compound, symmetry, functional, long-wavelength birefringence
RbDy2AgSe4, Cmcm, ML-r2SCAN+rVV10 shifted to the HSE06 gap, 0.088
SrCaV2O7, Pnma, ML-r2SCAN shifted to the HSE06 gap, 0.058
Ag3(AsF6)La2, C2/c, ML-r2SCAN+rVV10 shifted to the HSE06 gap, 0.189
MgZrSnO4, P21/m, ML-r2SCAN+rVV10 shifted to the HSE06 gap, 0.148